Machine-learning estimates, not calculations

ML-r2SCAN+rVV10 predicts that tetragonal Hf3Te2 (001) on top of rhombohedral perovskite LaCuO3 (10-14) has a work of separation of 1.38 J m⁻².